Output of a DFT surrogate for known or invented materials

With ML-r2SCAN, we obtain for Ag4La4O4Se3S [P4mm] a static dielectric constant of 23.7.
With ML-r2SCAN, we obtain for Hg2IF3 [P21/c] a static dielectric constant of 14.8.
Calculations on Ag2NaPS4 [I-42m] with ML-r²SCAN and r²SCAN+rVV10 yield a static dielectric constant of 9.2.
With ML-r²SCAN and r²SCAN+rVV10, we obtain for Sn3AsP2 [C2/m] a static dielectric constant of 15.0.
With ML-r2SCAN, we obtain for Sc3LuN4 [P2/c] a static dielectric constant of 66.
With ML-r²SCAN and HSE06, we obtain for Ho2CuS2O14Te2 [P-1] a static dielectric constant of 9.1.
With ML-r²SCAN+U and HSE06, we obtain for Ni4ZnO5 [C2/m] a static dielectric constant of 13.1.
With ML-r2SCAN, we obtain for BaMgTh2O6 [C2/c] a static dielectric constant of 23.9.
Calculations on Ga2MgLi2Te2As2O16 [P321] with ML-r2SCAN yield a static dielectric constant of 11.4.
Calculations on ZnCoFe4O8 [P42/nmc] with ML-r2SCAN yield a static dielectric constant of 16.3.
Calculations on LiPd(IO3)4 [P1] with ML-r²SCAN and HSE06 yield a static dielectric constant of 10.1.
With ML-r²SCAN and r²SCAN+rVV10, we obtain for Si13Se2 [P-4m2] a static dielectric constant of 11.7.
Calculations on CoCd2AgO4 [R-3c] with ML-r2SCAN yield a static dielectric constant of 13.5.
Calculations on Co3NiO8 [R-3m] with ML-HSEsol yield a static dielectric constant of 12.0.
Calculations on Hf2CaO5 [Cmcm] with ML-r²SCANh yield a static dielectric constant of 11.7.
With ML-HSE06, we obtain for AgScS2 [C2/m] a static dielectric constant of 15.4.
Calculations on Cu4ScMg2Gd2Li3F24 [P-1] with ML-r2SCAN yield a static dielectric constant of 8.3.
With ML-r2SCAN, we obtain for Ba3BP3O12 [Ibca] a static dielectric constant of 9.4.
With ML-HSEsol, we obtain for Li3TaTe8S20 [C2/m] a static dielectric constant of 60.7.
Calculations on RbNa8Ga3P6 [I4/m] with ML-HSEsol yield a static dielectric constant of 14.9.
With ML-r²SCAN+U and HSE06, we obtain for Ti9Al2Ni4O25 [P21] a static dielectric constant of 23.0.
With ML-r2SCAN, we obtain for MoBa3N4 [Pmn21] a static dielectric constant of 14.9.
With ML-r2SCAN, we obtain for CuMn2CrO6 [C2/m] a static dielectric constant of 12.0.
With ML-r²SCAN+rVV10 and PBEsol, we obtain for SrGdCuSe3 [Cmcm] a static dielectric constant of 15.9.